These calculated values have been blurred a little, so none is exact.

Applied to In in place of Al or Ga at the interface of Al0.25Ga0.75N on GaN(0001) (2.85×10¹⁴ per cm²), approximate HSE gives the segregation energy from bulk Al$_{0.25}$Ga$_{0.75}$N as 0.02 eV.
For the unrelaxed W$_{sep}$ for a-Al$_2$O$_3$ with a Ta$_3$Os metal gate (remark: a learned potential made the glass), the approximate r²SCAN value is about 3.0 J/m^2.
Note on the O$_{\mathrm{N}}$-V$_{\mathrm{N}}$ complex in aluminium nitride: E$_{bind}$ (energy cost of separating the pair) for O$_{\mathrm{N}}$[0] + V$_{\mathrm{N}}$[-1] -> (O$_{\mathrm{N}}$–V$_{\mathrm{N}}$)[-1] with approximate HSE is about 1.77 eV.
Note that the approximate HSE 3D migration barrier for La migration by the interstitial mechanism in GeO2 (P42/mnm, rutile, charge +3) (remark: r2SCAN's barrier changed by -0.31 eV from the smaller supercell to the larger, so it may not be converged in the cell's size; In r2SCAN a form with the displaced host atom further from the guest, or the host further rearranged, lies up to 0.1 eV below the lowest compact form) is 2.3 eV.
